1. Ba3NiRu2O9 [P-3m1, trigonal]: ML-r2SCAN+U hole mass 4.6 m_e
2. Pt(111) on C(111) (diamond structure): ML-r2SCAN+rVV10 (remark: this method failed a lab check) work of separation 2.08 J/m²